# Neural-network predictions for materials that may not exist (not simulated directly)

compound	symmetry	case	method	remark	result
amorphous SiO$_{2}$/HfO$_{2}$ stack with an oxide layer whose cations are 50% germanium and 50% scandium at a combined areal density of 10.9×10¹⁴ cm⁻²	-	-	ML-DFT-r2SCAN	a learned potential made the glass; this method failed a lab check; the HfO2 is largely crystalline	threshold shift -0.090 V
MnTe$_{2}$	Pm, #6	-	ML-r2SCAN+D4	-	shear modulus 13.9 GPa
BaSm$_{4}$Si$_{3}$O$_{12}$Se	P2$_{1}$/c, #14	-	ML-DFT-r2SCAN	-	bulk modulus 110 GPa
BaTi$_{2}$O$_{5}$	C2, #5	V$_\text{Ba}$ migration, ion charge: 2, path: the easiest	ML-HSE06 on a learned potential's paths	-	migration barrier 2.83 eV
amorphous Mo79Zr15B6	-	-	ML-DFT-r2SCAN	a learned potential made the glass; the modulus is about 15% above a fully relaxed glass's	Young's modulus 142 GPa
Bi$_{2}$O$_{2}$Se	C2/c, #15	F$_\text{O}$ defect	ML-r2SCAN+rVV10 with HSE06 band edges	further charges may be stable	transition level above valence band (+1/0) 1.60 eV
YMg$_{4}$Pd$_{5}$	P4/mmm, #123	Pd and Y on each other's sites, charge: 0	ML-DFT-r2SCAN	-	energy to exchange two nearby atoms 1.78 eV
Si(111) deposited on SbI$_{3}$(10$\bar{1}$1), lattice match 2	-	-	ML-r2SCAN+rVV10 with HSE06 band edges	-	valence offset (film less substrate) 0.94 eV
Co(HF$_{2}$)$_{2}$	Fddd, #70	-	ML-r2SCAN+U	-	predicted band gap 4.57 eV
glassy W$_{0.75}$Ge$_{0.12}$Se$_{0.13}$	-	-	ML-r2SCAN+rVV10	a learned potential made the glass	Young's modulus 151 GPa
In$_{0.3125}$Ga$_{0.6875}$As$_{0.3125}$Sb$_{0.6875}$/In$_{0.6875}$Al$_{0.3125}$As$_{0.875}$P$_{0.125}$ interface on InP(001)	-	-	ML-HSE06 with spin–orbit coupling	this method failed a lab check	electron barrier from the first layer into the second -0.15 eV
glassy As$_{0.33}$Se$_{0.67}$	-	-	ML-r2SCAN with HSE06's shift	a learned potential made the glass; this method failed a lab check	predicted Tauc gap 1.56 eV